ML estimates for known or invented materials.

compound & space group & theory & refractive index at long wavelengths \\
\hline
BaHgLaAgO6 & P21/m & ML-r2SCAN shifted to the HSE06 gap & 2.31 \\